Within ML-r2SCAN+rVV10 with HSE06 band edges, Pb(111) on CaMoO4(112) (scheelite structure) is found to have a barrier height Φ<sub>Bn</sub> of 0.57 eV.

Cd(0001) on Ca-ended CaZrO3(010) (orthorhombic perovskite structure) was studied in ML-r2SCAN+rVV10 with HSE06 band edges, where its barrier height Φ<sub>Bn</sub> equals 2.12 eV.

CuAu(101) on Li-ended LiAlO2(101) (γ-LiAlO2 structure) was studied in ML-r2SCAN+rVV10 with HSE06 band edges, where its barrier height Φ<sub>Bn</sub> equals 3.20 eV.

Within ML-r2SCAN+rVV10 with HSE06 band edges, the W(110)/Ga<sub>2</sub>O<sub>3</sub>(100) (β-gallia structure) interface is found to have a barrier height Φ<sub>Bn</sub> of 0.29 eV.

Cu(111) on Si3N4(10−10) (β-silicon nitride structure) was studied in ML-r2SCAN+rVV10 with HSE06 band edges, where its barrier height Φ<sub>Bn</sub> equals 3.70 eV.

the Sr(111)/LiGaO<sub>2</sub>(010) (β-NaFeO2 type) interface was studied in ML-r2SCAN+rVV10 with HSE06 band edges, where its barrier height Φ<sub>Bn</sub> equals 0.72 eV.

the Os(0001)/Sr-terminated SrHfO<sub>3</sub>(101) (orthorhombic perovskite type) interface was studied in ML-r2SCAN+rVV10 with HSE06 band edges, where its barrier height Φ<sub>Bn</sub> equals 2.83 eV.

the RuAl(110)/Al<sub>2</sub>SiO<sub>5</sub>(001) (andalusite type) interface was studied in ML-r2SCAN+rVV10 with HSE06 band edges, where its barrier height Φ<sub>Bn</sub> equals 3.54 eV.

the Cr(110)/NaTaO<sub>3</sub>(120) (orthorhombic perovskite type) interface was studied in ML-r2SCAN+rVV10 with HSE06 band edges, where its barrier height Φ<sub>Bn</sub> equals 0.00 eV.

Within ML-r2SCAN+rVV10 with HSE06 band edges, NiAl(110) on ZnO(10−10) (wurtzite structure) is found to have a barrier height Φ<sub>Bn</sub> of -0.05 eV.

the Cu(111)/ZrO<sub>2</sub>(001) (baddeleyite structure) interface was studied in ML-r2SCAN+rVV10 with HSE06 band edges, where its barrier height Φ<sub>Bn</sub> equals 1.27 eV.

the TiN(001)/SnO<sub>2</sub>(110) (rutile type) interface was studied in ML-r2SCAN+rVV10 with HSE06 band edges, where its barrier height Φ<sub>Bn</sub> equals -0.60 eV.

the Mo(110)/BN(0001) (layered boron nitride structure) interface was studied in ML-r2SCAN+rVV10 with HSE06 band edges, where its barrier height Φ<sub>Bn</sub> equals 2.71 eV.

the CuZn(110)/LaScO<sub>3</sub>(100) (orthorhombic perovskite type) interface was studied in ML-r2SCAN+rVV10 with HSE06 band edges, where its barrier height Φ<sub>Bn</sub> equals 2.46 eV.

the Ta(110)/SnO<sub>2</sub>(101) (rutile type) interface was studied in ML-r2SCAN+rVV10 with HSE06 band edges, where its barrier height Φ<sub>Bn</sub> equals -0.31 eV.

Within ML-r2SCAN+rVV10 with HSE06 band edges, the Tl(0001)/SiC(110) (zinc blende structure) interface is found to have a barrier height Φ<sub>Bn</sub> of 0.57 eV.